Machine-learning estimates, not calculations

Calculations on I41/amd YSi2(001) on a Fd-3m NdPt2(100) substrate with estimated r2SCAN+rVV10 yield a work of separation of 3.56 J/m².